Estimates, from a fitted model

In Co4As the ML-estimated Young modulus is 148 GPa at room temperature.